According to ML-r2SCAN, tetragonal CaGa2SiAs4 in I-42m (at 300 K) has an isotopically pure lattice thermal conductivity of 2.57 W/(m K).
According to ML-r2SCAN+rVV10, monoclinic Mg3TiO5 in C2 has a mean lattice thermal conductivity with one isotope of each element at 300 K by the Boltzmann equation in r2SCAN of 9.9 W/(m K).
According to ML-r2SCAN+rVV10, monoclinic Li3YAgCl3O14 in P2_1/m (at 300 K) has an isotopically pure lattice thermal conductivity of 1.18 W/(m K).
At the ML-r2SCAN level, GaSiCN in Pca21 (temperature: 300) shows a mean lattice thermal conductivity with one isotope of each element at 300 K by the Boltzmann equation in r2SCAN of 155 W/(m K).
According to ML-r2SCAN, tetragonal BeHgSn2As4 in I-4 (at 300 K) has an isotopically pure lattice thermal conductivity of 5.0 W/(m K).
At the ML-r2SCAN level, rhombohedral Ca6SrZr(BO3)6 in R-3 (at 300 K) shows an isotopically pure lattice thermal conductivity of 1.40 W/(m K).
According to ML-r2SCAN+rVV10, tetragonal CsMgAs in P4/nmm has a mean lattice thermal conductivity with one isotope of each element at 300 K by the Boltzmann equation in r2SCAN of 3.05 W/(m K).
According to ML-r2SCAN+rVV10, rhombohedral Ga4AlSb5 in R3m (at 300 K) has an isotopically pure lattice thermal conductivity of 34 W/(m K).
At the ML-r2SCAN+rVV10 level, monoclinic BaAs2 in Pc shows a mean lattice thermal conductivity with one isotope of each element at 300 K by the Boltzmann equation in r2SCAN of 0.68 W/(m K).
According to ML-r2SCAN, orthorhombic Ba2SnS3F2 in Pnma (at 300 K) has an isotopically pure lattice thermal conductivity of 2.33 W/(m K).
At the ML-r2SCAN+rVV10 level, monoclinic SrSe2 in P2_1/c shows a mean lattice thermal conductivity with one isotope of each element at 300 K by the Boltzmann equation in r2SCAN of 1.88 W/(m K).
At the ML-r2SCAN level, rhombohedral Ca2Te15O32 in R-3 (at 300 K) shows an isotopically pure lattice thermal conductivity of 1.20 W/(m K).
According to ML-r2SCAN+rVV10, monoclinic MgSnSbAs in Cc (at 300 K) has an isotopically pure lattice thermal conductivity of 7.8 W/(m K).
According to ML-r2SCAN, Ba2ScGaO5 in Cmc21 (at 300 K) has an isotopically pure lattice thermal conductivity of 3.4 W/(m K).
According to ML-r2SCAN, tetragonal H17C13NO3 in I4/mmm has a mean lattice thermal conductivity with one isotope of each element at 300 K by the Boltzmann equation in r2SCAN of 1.67 W/(m K).
At the ML-r2SCAN level, orthorhombic SrFeOSe in Cmc2_1 (at 300 K) shows an isotopically pure lattice thermal conductivity of 4.5 W/(m K).